Note: every value here is a machine-learned estimate of the named method's result; none was calculated or measured. Some random noise has been added.

Density functional theory with ML-HSE puts the incremental binding energy (separate cluster and interstitial minus the combined complex, all neutral) for the Na_i defect attached to a vacancy whose nearest neighbours include four As in silicon at about 2.47 eV.
Property: interstitial trapping energy; system: interstitial F added to a vacancy with three Al on neighbouring lattice sites in diamond-cubic germanium (remark: all defects neutral); ML-HSE value: 3.4 eV.
What does ML-HSE give for the pairing energy (neutral defects, > 0 is attractive) of As on Ge's site next to N on Si's site in zinc-blende SiGe (F-43m, an ordered alloy)? about 1.6 eV.
Checked the ML-HSE trapping energy (energy released when the neutral cluster binds one more neutral interstitial) for an extra Al atom between lattice sites bound to a vacancy decorated with two S on adjacent substitutional sites in diamond-cubic germanium and got 4.0 eV.
The table lists the ML-HSE pair binding energy (neutral defects, > 0 is attractive) for a Ni substitutional complexed with Pt in an interstitial position in germanium as 1.5 eV.
With ML-HSE, the binding energy E_b (positive = bound) for neutral defects for the Nb–Te complex (Nb_i–Te_Ge) in diamond-cubic Ge is 0.9 eV.
ML-HSE | the Ru_i defect held at a vacancy decorated with three P on adjacent substitutional sites in diamond-cubic Ge (Fd-3m) | attachment energy (one extra neutral interstitial joining a neutral cluster, positive if bound) | 4.1 eV
Evaluating the binding energy of the added interstitial for the dopant-decorated vacancy SbV in diamond cubic elemental silicon with one Ni atom in an interstitial position attached (remark: all defects neutral) with ML-HSE gives 3.33 eV.
For a S_Si-Mn_Ge pair in zinc-blende SiGe (long-range-ordered alloy), the binding energy (positive if they attract) (between neutral defects) expected from ML-HSE is 2.49 eV.
The value we adopt for the ML-HSE pair binding energy for neutral pair from neutral constituents (positive if bound) of the Ni interstitial next to a substitutional Ta impurity in diamond-cubic Ge (Fd-3m, No. 227) is 2.40 eV.
The entry for indium on the germanium site neighboring a manganese interstitial in zinc-blende Si0.5Ge0.5 (compositionally ordered alloy) records the ML-HSE binding energy E_b (neutral defects, > 0 is attractive) as 1.3 eV.
In ML-HSE, the association energy (neutral pair from neutral constituents, > 0 is attractive) associated with a substitutional P impurity next to interstitial Mo in diamond-cubic Ge (Fd-3m, No. 227) is about 0.7 eV.
In this work, the neutral-interstitial binding energy for the Mn_i defect attached to the dopant-decorated vacancy Ga2V in germanium at the ML-HSE level is about 3.1 eV.
[ML-HSE] The interstitial trapping energy (energy before capture minus energy after, neutral charge states throughout) for a vacancy whose nearest neighbours include two Ge in Si-I after capturing a single Ta interstitial is 3.3 eV.
Density functional theory with ML-HSE puts the total cluster binding energy for a dopant-vacancy complex of composition C2Mg2V in diamond-cubic Ge (remark: all defects neutral) at 2.1 eV.
